Rough figures, taken from calculations and perturbed at random

monoclinic HfO2 (P21/c), indium in place of one hafnium atom next to an extra, interstitial fluorine atom; approximate HSE06 (remark: In_Hf–F_i(0) can rearrange into a lower defect; the host may rearrange around In_Hf–F_i(0); In_Hf–F_i can rearrange into a lower defect); E(0/-2) − E_VBM 2.11 eV